Provenance: each value below was estimated by a machine-learned model emulating the named method, and none was calculated or measured. Some random noise has been added.

If you need the dopant segregation energy (best interface site relative to the semiconductor interior, negative if the interface is preferred) for Mo<sub>3</sub>Ge on Si(111) with Te at a site normally held by Si at the interface (remark: an idealized interface), estimated r2SCAN gives -1.4 eV.
For a system consisting of the Nb(110)/TiAl-terminated antiperovskite-type Ti<sub>3</sub>AlN(111) stack with Mn at an areal density of 7.4 nm^-2 between the layers (remark: not checked against measurements), the estimated r2SCAN interfacial work of separation (both surfaces relaxed, impurity retained by the one that binds it more strongly) is 4.1 J/m^2.
For a nearest-neighbor Hf(Zn)–Y(In) pair in InGaZnO₄ (P2/m, no. 10, alloy in an ordered configuration), estimated HSE06 gives the association energy (neutral pair from neutral constituents, positive means attraction) as 0.86 eV.
In the estimated r2SCAN+rVV10 description of Cu(001) on valentinite-type Sb<sub>2</sub>O<sub>3</sub>(100) with 10.5 Cl atoms per square nanometre between them (remark: this method failed a lab check: a work of adhesion's change between two substrates), the work of separation after relaxation is about 0.4 J/m^2.
With exchange and correlation described by estimated r2SCAN, the segregation energy (dopant energy at the best interface site minus that inside the semiconductor) for In at a site normally held by Si where NiGe meets Si(111) (remark: an idealized interface) is -1.2 eV.
Note on Ga on the N site neighboring Pd in an interstitial position in Si2N2O (No. 36): pair binding energy for neutral pair from neutral constituents (energy cost of separating the pair) with estimated HSE06 is 6.0 eV.
Note that the estimated r2SCAN+rVV10 work of adhesion (energy per area to part the interface into relaxed surfaces, leaving the impurity where the energy is lower) for C-terminated tungsten carbide-type WC(0001) covered first with F at a coverage of 0.71 ML and then with Ca(111) (remark: this method has passed no lab check, and failed one on pairs that react) is 3.7 J/m^2.
Entry for the Ti interstitial held at the Be2V cluster in diamond cubic Si (remark: all defects neutral): estimated HSE06 stepwise interstitial binding energy = about 2.1 eV.
This section concerns an overlayer of Rh(001) on monazite-type LaPO<sub>4</sub>(010) with 0.33 ML of Al at the buried interface (remark: this method failed a lab check: a work of adhesion's change between two substrates), whose film-substrate work of separation (including relaxation, with the impurity remaining on the surface where it is more stable) in estimated r2SCAN+rVV10 is about 1.29 J/m^2.
